- ordered MgW₀.₅Mo₀.₅N₂ (P-6m2, hexagonal): ML-r²SCAN estimated gap slope with log volume -1.85 eV
- calcium disilicide on a c-BN(001) substrate: ML-r²SCAN with HSE06 band edges (remark: this method failed a lab check) hole barrier 2.80 eV
- La₁₆Zn₇AgPd₈Rh₈ (Immm, orthorhombic): ML-r²SCAN Young's modulus 59 GPa
- SrCaZn₃Ag₇ (P2/m, monoclinic): ML-r²SCAN daylight through a 10 nm film 40.4 %